{"formula": "monoclinic KLiZnAs2O7", "sg": "#5", "xc": "ML-r²SCAN", "bulk modulus K [GPa]": 48}
{"formula": "GaN(000-1)–ScCu2Ga interface", "xc": "ML-r2SCAN with HSE06 band edges", "remark": "this method failed a lab check", "Schottky barrier to the conduction band [eV]": 0.5}
{"formula": "orthorhombic K2CuBr3 (013) surface", "sg": "#62", "case": "from the bulk band edges", "xc": "ML-r2SCAN+rVV10", "ionisation energy [eV]": 4.3}
{"formula": "Hf4MnNiP2", "sg": "Pm", "xc": "ML-r²SCAN", "plasma energy ħω_p [eV]": 2.5}